These calculated values have been blurred a little, so none is exact

When the Ti–vacancy complex (Ti_In–V_O) in bixbyite diindium trioxide [Ia-3, no. 206] is calculated with approximate HSE06, the charge-state transition level (3+/+) under the CBM is 0.46 eV.